Within ML-DFT (r2SCAN), La4CoPt [C2/c] is found to have a TMF of 110 K.

Ta5Cl2 [C2/c] was studied in ML-DFT (r2SCAN), where its ρ·λ equals 29.3 ×10⁻¹⁶ Ω m².

CdGa2TiO6 [Pna21] was studied in ML-DFT (r2SCAN), where its mass density equals 5.81 g cm⁻³.

Within ML-DFT (r2SCAN), YbPtSr4 [Cmcm] is found to have a stiffness coefficient c12 of 12 GPa.

an In (110) (I4/mmm)/ScPd3 (111) (Pm-3m) junction was studied in ML-r2SCAN+rVV10, where its Φ(In) − Φ(ScPd3) equals -0.47 eV.

trigonal HfScCSb [P-3m1] was studied in ML-DFT (r2SCAN), where its T_lum (film thickness 10 nm) equals 32.9 %.

Within ML-HSE06 + SOC, the In0.5Al0.4375Ga0.0625As–Hg0.125Zn0.25Cd0.3125Mg0.3125Se heterointerface on InAs(001) is found to have a predicted bandgap of In0.5Al0.4375Ga0.0625As of 0.92 eV.

Within ML-r2SCAN+rVV10 with HSE06 band edges, Pnma Ca2Ge(100) on P-4m2 AlInAs2(001) [zincblende (100)] is found to have a conduction-band offset (Ca2Ge minus AlInAs2) of 0.08 eV.

Within ML-DFT (r2SCAN), tetragonal Sr3RbB8F31 [P4/n] is found to have an energy difference between the first and second conduction bands of 0.61 eV.

cubic lanthanum aluminum copper arsenide La2Al2Cu4As [Fm-3m] was studied in ML-DFT (r2SCAN), where its lowest plasmon frequency equals 13.3 eV.

orthorhombic erbium yttrium titanium oxide ErYTiO5 [Pnma] was studied in ML-DFT (r2SCAN) (remark: 4f levels left out), where its predicted lowest direct bandgap equals 3.88 eV.

Within ML-DFT (r2SCAN), cubic intermetallic MnCrCoZn [F-43m] is found to have an ε1 at 633 nm of 4.5.